Approximate values: calculated results with some random noise added.

Within approximate r²SCAN+rVV10 with HSE06 band edges, the CBM of BiI₃ relative to InSe for 1L-BiI₃/1L-InSe comes to about -0.62 eV.
For copper interstitial migration in hexagonal boron nitride (net charge 0, unpaired electrons: 1), we find the approximate HSE06 barrier to migration along the (0 0 1) plane to be 0.4 eV.
We consider a monoclinic HgCdO₂(11-1)/monoclinic InTaO₄(11-1) stack, for which the approximate r²SCAN+rVV10 with HSE06 band edges VBM of HgCdO₂ relative to InTaO₄ is about 1.37 eV.
The charge-state transition level (0/−) referenced to the VBM for the boron-yttrium pair (B(Al)–Y(Al)) in wurtzite aluminum nitride (#186), according to approximate HSE06, is about 5.4 eV.
The approximate HSE06 (VASP, unrelaxed, datasets: semicore) value of the change in n-type Schottky barrier height for Ga for Si in plane 3 (site 1, with 3 Ge and 1 Si as neighbours) at a contact of amorphous Ti0.50(Si,Ge)0.50 on Si0.5Ge0.5, sample 4 is about 0.35 eV.
The approximate PBE0 prediction for the pairing energy for Mg(Zr)⁺ + Sc(Zr)⁻ → (Mg(Zr)-Sc(Zr))⁰ (> 0 is attractive) of the magnesium-scandium pair (Mg(Zr)–Sc(Zr)) in monoclinic zirconium dioxide (#14) (remark: the host may rearrange around Mg_Zr–Sc_Zr(0); the host may rearrange around Mg_Zr(+1)) is 1.19 eV.
Q: What is the approximate r²SCAN segregation energy per defect for a Σ = 13 (320) molybdenum grain boundary with one S atom in place of the loosely packed Mo atom and another in place of the tightly packed one? A: about -2.40 eV.
Approximate r²SCAN+rVV10 unrelaxed work of separation W_sep for an Ag(100) contact to ZrSe₂ monolayer: about 0.5 J/m^2.
